Surrogate-model predictions

crystal	space group	system	theory	remark	result
cubic BN	-	Sc_B substitutional defect immediately neighbouring a vacancy on the N sublattice	ML-HSE06	-	binding energy for all-neutral constituents 3.11 eV
cubic Y2O3	Ia-3	Be on the Y site next to substitutional S on the O sublattice	ML-predicted HSE06	shallow levels aren't counted	CBM-referenced depth of ε(+3/+1) 3.87 eV
wurtzite AlN	P63mc	Zn on Al's site next to Zn on Al's site	surrogate HSE06	shallow levels aren't counted	ε(0/-1) measured down from the conduction band edge 4.79 eV
monoclinic ZrO2	P21/c	W in place of one Zr atom paired with Y in place of one Zr atom	ML-estimated HSE06	-	binding energy of the pair in charge state -1 0.11 eV
α-quartz SiO2	-	nearest-neighbor pair of a Be_Si substitution and arsenic at a silicon site	ML-HSE06	-	binding energy (positive if they attract) (between neutral defects) 3.96 eV
ZnO	P63mc	diffusing Sn interstitials in charge state 0, wurtzite	estimated r2SCAN	-	hopping barrier for long-range diffusion 0.89 eV
β-gallium sesquioxide	-	diffusion of interstitial vanadium, q = +5	ML-estimated r2SCAN meta-GGA	-	migration barrier 1.14 eV
diamond	-	C monovacancy paired with one Ga atom in place of a host C atom at nearest-neighbour distance	estimated HSE06	-	binding energy (positive if they attract) (between neutral defects) 7.66 eV